Estimated by a model fitted to DFT

Fdd2 Y3Ge5 (011)/Imm2 Cu2GeTe3 (010) junction by surrogate r2SCAN+rVV10 -> ideal work of separation (W_sep) 1 J/m²